# Predictions of a model fitted to DFT for materials that may not exist (not simulated directly)

compound	symmetry	method	remark	top optical phonon [cm-1]
Ba4Ca3Ag6As8	P-3m1, trigonal	ML-r2SCAN meta-GGA	without LO-TO splitting	220
C14H14N4	P-1, triclinic	ML-r2SCAN+rVV10	without LO-TO splitting	3270